These calculated values have been blurred a little, so none is exact.

For the complex formed by a tellurium dopant on a phosphorus site and a sulfur dopant on a phosphorus site in GaP (remark: the host may rearrange around S_P–Te_P(0)), the metastable transition level below conduction band (+1/0) expected from approximate HSE06 is about 0.07 eV.
What does approximate HSE06 give for the metastable transition level below conduction band (+2/+1) of the complex formed by a beryllium dopant on a boron site and a boron-on-nitrogen antisite in h-BN (remark: B_N–Be_B(+1) may not be converged)? about 4.75 eV.
Entry for the complex formed by an oxygen vacancy defect and an oxygen vacancy defect in zircon-type HfSiO$_{4}$: approximate HSE06 metastable transition level below conduction band (+3/+2) = about 4.7 eV.
Note on Al on Zr's site next to N on O's site in monoclinic ZrO2 (P21/c): metastable transition level below conduction band (+2/+1) with approximate HSE06 is 2.50 eV.
Using approximate HSE06, we find that the metastable transition level below conduction band (+1/0) for the complex formed by a gallium vacancy defect and a silicon dopant on a gallium site in InGaZnO$_{4}$ (P2/m, an ordered alloy) (remark: the host may rearrange around Si_Ga–v_Ga(+1); Si_Ga–v_Ga can rearrange into a lower defect) is 0.99 eV.
Note on the complex formed by a nitrogen dopant on an oxygen site and an aluminum dopant on a silicon site in zircon (ZrSiO$_{4}$) (remark: Al_Si–N_O(+6) has rearranged away from the named sites; Al_Si–N_O(+6) may not be converged): metastable transition level below conduction band (+6/+5) with approximate HSE06 is about 5.1 eV.
Within the approximate HSE06 approximation, the metastable transition level below conduction band (0/-1) for the complex formed by a fluorine interstitial and substitutional sulfur in Ge (remark: a level of S_Ge–F_i(0) may be missing) takes the value about 0.57 eV.
According to approximate HSE06, the metastable transition level below conduction band (-1/-2) for the complex formed by a hafnium vacancy defect and a silicon dopant on a hafnium site in ordered Hf$_{0.5}$Zr$_{0.5}$O$_{2}$ (Pc, an ordered alloy) (remark: the host may rearrange around Si_Hf–v_Hf(-1)) equals about 3.34 eV.
If you need the metastable transition level below conduction band (+1/0) for the complex formed by an oxygen interstitial and a hydrogen interstitial in beta-Si$_{3}$N$_{4}$, approximate HSE06 gives 4.67 eV.
Based on approximate HSE06, the metastable transition level below conduction band (-1/-2) for Ge on Zr's site next to Ti on Zr's site in monoclinic ZrO2 (P21/c) is estimated at about 2.0 eV.
We report the approximate HSE06 metastable transition level below conduction band (+2/+1) for the complex formed by a nitrogen dopant on an oxygen site and an aluminum dopant on a titanium site in anatase TiO$_{2}$ (I4$_{1}$/amd) as 1.85 eV.
The metastable transition level below conduction band (+6/+5) that approximate HSE06 assigns to the complex formed by a sulfur dopant on an oxygen site and a carbon dopant on an oxygen site in beta-Ga$_{2}$O$_{3}$ (C2/m) (remark: C_O–S_O(+6) may not be converged; the host may rearrange around C_O–S_O(+6)) is 2.12 eV.
[approximate HSE06] The metastable transition level below conduction band (+2/+1) for S on O's site next to Si on Ga's site in beta-Ga2O3 (C2/m) is about 3.64 eV.
The approximate HSE06 functional places the metastable transition level below conduction band (+2/+1) for the complex formed by a hafnium dopant on a lanthanum site and a germanium dopant on a lanthanum site in hexagonal La$_{2}$O$_{3}$ at 1.4 eV.
In the case of the complex formed by a nitrogen dopant on an oxygen site and an indium dopant on a hafnium site in monoclinic HfO$_{2}$, the metastable transition level below conduction band (+2/+1) from approximate HSE06 is about 3.88 eV.
Approximate HSE06 predicts the metastable transition level below conduction band (0/-1) for B on Si's site next to P on Si's site in HfSiO4 (I41/amd) to be 0.78 eV.
